| formula | functional | remark | work of interfacial separation per unit area [J/m²] |
|---|---|---|---|
| interface between Ru (0001) and CaSnO3 (001) | ML-r²SCAN+rVV10 | this method failed a lab check | 2.27 |
| interface between Ru (0001) and Al-terminated Ti2AlN (0001) | ML-r²SCAN+rVV10 | this method failed a lab check | 4.78 |